Estimates, from a fitted model

# ML-estimated melting point T_m [K]; ML-estimated thermal conductivity [W/(m K)]; ML-estimated volume per atom [Å³]; ML-estimated modulus of compression [GPa]
RbSCAs is 620 1.43 27 14
Cd4Mo is 940 14.3 23 58
ZnAl2GeS6 is 1300 1.96 21 43
CeRhGa is 1400 4.81 19.8 100
LuPd6 is 1900 45.4 16.1 160
HfTi2 is 1900 17.8 19.3 100
CaGdKTe3 is 1500 1.23 35 27
TlBr3 is 430 0.433 34 13